Formula, Theory, Remark, Work of separation [J/m²]
bilayer Zr₂PTe₂, ML-r2SCAN+rVV10, this method failed a lab check, 0.361
bilayer AgInTe2S6, ML-r2SCAN+rVV10, this method failed a lab check, 0.416
bilayer FeOCl, ML-r2SCAN+rVV10, this method failed a lab check, 0.222
bilayer VI₂, ML-r2SCAN+rVV10, this method failed a lab check, 0.206